Approximate values from a learned model for materials that may not exist (not calculations):

SrGa2O4 [P21], Y on Sr's site, in the growth that favours it most; ML-r²SCAN with HSE06 band edges (remark: further charges may be stable); defect formation energy at mid-gap: -0.48 eV
Cr2 Lu1 O8 Y1 [F222, no. 22]; ML-HSE06; ion-clamped dielectric constant: 4.22
As1 Ir1 Se1(11-23) [R-3, no. 148]; ML-r²SCAN+rVV10; E_surf: 1.74 J/m2
amorphous As22Si16Ga11Te30Se21; ML-HSE06 (remark: a learned potential made the glass); estimated Eg (without band tails): 1.81 eV
La4 Pt1 Se7 [C2/m, no. 12]; ML-r2SCAN; plasma frequency: 1.75 eV
Pm-3m SrZrO3(110) on I4/mmm Ca4As2O(001); ML-r²SCAN+rVV10 with HSE06 band edges; VBO (SrZrO3 relative to Ca4As2O): -3.35 eV
Na2 S3 Sn1 [Cc, no. 9]; ML-r²SCAN+rVV10 (remark: without LO-TO splitting); highest-frequency Γ mode without LO–TO splitting: 376 cm⁻¹
cubic SrTiO3(110) on a cubic BaSnO3(110) substrate; ML-r²SCAN+rVV10 with HSE06 band edges; VBO (SrTiO3 relative to BaSnO3): 0.43 eV
Fe15 Ge1 Rh1 Sc1 Zr12 [P1, no. 1]; ML-r2SCAN; plasma frequency: 1.86 eV
rhombohedral InSe(0001) deposited on tetragonal Nd2O2Te(103); ML-r²SCAN+rVV10 (remark: this method failed a lab check); work of separation: 0.40 J/m2
V2B3 [R-3m], (10-11) surface; ML-r²SCAN+rVV10; WF: 4.63 eV
silicon aluminum tantalum oxide glass (Al/(Si+Al+Ta) = 0.2, Ta/(Si+Al+Ta) = 0.08); an ML model of a learned potential; density (d): 2.66 g/cm^3